* Lu$_{24}$Cu$_7$MoO$_{48}$ [P1]: ML-r²SCAN+U estimated band gap 0.63 eV